# Surrogate-model predictions for known or invented materials

We ran ML-DFT-PBEsol on Ca16Pt7Sc8 in Fmmm and found that its modulus of rigidity is 15.7 GPa.
When a dilute Sn solute in Cu in Fm-3m is calculated with ML-DFT-r2SCAN, the solution enthalpy referenced to the pure solute element is 0.53 eV.